Ag3Cl8 (P21/c) by ML-DFT (r2SCAN) -> hole mass 6.5 mₑ
PbC4NH5S2 (P-1) by ML-DFT (r2SCAN) -> hole mass 1.46 mₑ
Rb6I2Cl3F (C2/m) by ML-r²SCAN+rVV10 -> hole mass 4.5 mₑ
Bi2HgPuO6 (R3) by ML-DFT (r2SCAN) -> hole mass 4.9 mₑ